Properties predicted by machine learning for possibly hypothetical materials (not first-principles results)

compound; symmetry; theory; remark; highest zone-center phonon [cm⁻¹]
AlScInF₆ (aluminum scandium indium fluoride); P312; ML-r2SCAN+U; without LO-TO splitting; 574
Sm₅V₃Ge₃Mo₃Ru₂; F4̄3m; ML-r2SCAN; without LO-TO splitting; 290
La₇Al₇SnSe₂₁S; P1̄; ML-r2SCAN+rVV10; without LO-TO splitting; 436
Sm₃CoGaS₇ (samarium cobalt gallium sulfide); P2₁/c; ML-r2SCANh; without LO-TO splitting; 391
La₂Cd₂AsPO₂; P4mm; ML-r2SCAN; without LO-TO splitting; 422
La₅Co₂Cu₃Si₆Ge₄; Immm; ML-r2SCAN; without LO-TO splitting; 378
Ba4In2Te2Se5; P4/mbm; ML-HSEsol; without LO-TO splitting; 242
Na5SiGeRu2O10; P1; ML-r2SCAN; without LO-TO splitting; 883
HgFeF4; Cmc21; ML-r2SCAN+U; without LO-TO splitting; 481
AuNiSi (gold nickel silicide); Pnma; ML-r2SCAN; without LO-TO splitting; 387
Gd₁₂TaV₂Se₉O₁₂; Cmmm; ML-r2SCAN; without LO-TO splitting; 591
BaCaZnSb₂ (barium calcium zinc antimonide); C2; ML-r2SCAN+rVV10; without LO-TO splitting; 222